Surrogate-model predictions

rutile TiO2 (P42/mnm), Nb on the Ti sublattice adjacent to W substituting for Ti; surrogate HSE06 (remark: shallow levels aren't counted); distance of the +2/+1 level below the conduction band 0.38 eV
h-BN, Cl on N's site next to Nb on B's site; estimated HSE06 (remark: shallow levels aren't counted); CBM-referenced depth of ε(+4/+3) 5.03 eV